Estimated by a model fitted to DFT

[estimated HSE06] diamond (C), Ni_i defect directly beside one Li atom in an interstitial position: binding energy in the neutral charge state = 2.31 eV
[estimated HSE06] silicon, nearest-neighbor pair of an extra, interstitial Fe atom and Be on the Si site: complex binding energy, Be_Si(-2) + Fe_i(+1) + h⁺ → Be_Si–Fe_i(0) = 1.56 eV